Machine-learning estimates for possibly hypothetical materials (not simulated directly)

ML-r2SCAN+rVV10 run on BaS (space group Fm-3m), Ba and S on each other's sites, charge: 0 finished: energy required to interchange two atoms on nearby lattice sites = 9.49 eV
ML-DFT (r2SCAN) run on KAgThS3 (space group Cmm2), Th_Ag + Ag_Th antisite pair, charge: 0 finished: energy required to interchange two atoms on nearby lattice sites = 3.01 eV
ML-r2SCAN+rVV10 run on SbAs3S6 (space group P21/m), As_Sb + Sb_As antisite pair, charge: 0 finished: energy required to interchange two atoms on nearby lattice sites = 0.02 eV
ML-DFT (r2SCAN) run on ZrTa11Si24 (space group C2), Zr and Ta on each other's sites, charge: 0 finished: energy required to interchange two atoms on nearby lattice sites = 0.16 eV
ML-DFT (r2SCAN) run on ZrTi3N4 (space group Pm-3m), Zr and Ti on each other's sites, charge: 0 finished: energy required to interchange two atoms on nearby lattice sites = -0.25 eV
ML-DFT (r2SCAN) run on InAlN2 (space group Pna21), Al and In on each other's sites, charge: 0 finished: energy required to interchange two atoms on nearby lattice sites = 0.84 eV
ML-DFT (r2SCAN) run on Sn(SiO3)2 (space group P21/c), O_Si + Si_O antisite pair, charge: 0 finished: energy required to interchange two atoms on nearby lattice sites = 11.59 eV
ML-DFT (r2SCAN) run on MnNiSi4 (space group P4/mmm), Mn_Ni + Ni_Mn antisite pair, charge: 0 finished: energy required to interchange two atoms on nearby lattice sites = 0.18 eV